Learned estimates of DFT results (not first-principles results):

Compound & Symmetry & System & Functional & Remark & Result \\
\hline
Ag$_3$Au$_9$Ga$_{16}$Ir$_5$RuSr$_6$ & P1, no. 1 & - & ML-DFT-r2SCAN & - & estimated band gap 0.0 eV \\
Be$_{10}$CuMn$_2$Mo$_2$Zr & R$\bar{3}$m, no. 166 & (0001) surface & ML-RPBE & - & E$_{ad}$ of H using RPBE -0.7 eV \\
PtPb4 on H-terminated diamond(001) & - & - & ML-DFT-r2SCAN & - & interface energy 0.7 J/m^2 \\
amorphous HfO$_2$ covered by BePt, with 4.5 O/nm² at the interface & - & - & ML-DFT-r2SCAN & a learned potential made the glass & work of separation W$_{sep}$ without relaxation 4.2 J/m^2 \\
La$_8$MoO$_{32}$PtTa$_6$ & P1, no. 1 & - & ML-DFT-HSE06 & - & estimated band gap 2.8 eV \\
amorphous Al$_2$O$_3$ covered by crystalline HfAlC$_2$, with 4.5 O/nm² at the interface & - & - & ML-DFT-r2SCAN & a learned potential made the glass; this method failed a lab check & effective work function (EWF) 3.8 eV \\
monolayer PdSe2 on TaC(100) & - & - & ML-r²SCAN+rVV10 with HSE06 band edges & this method failed a lab check & Schottky barrier to the conduction band 0.8 eV \\
CuPd(110) coating on WB(110) (α-MoB type) & - & - & ML-r²SCAN+rVV10 & this method failed a lab check & work of separation W$_{sep}$ 3.7 J/m^2 \\